Estimates from a network trained on simulations (not first-principles results).

Task: estimate the ML-HSE06 hybrid DFT result for the (116) facet of CuIn2CoS2 in I-4m2 (from the bulk band edges).
Answer: ionization energy 5.21 eV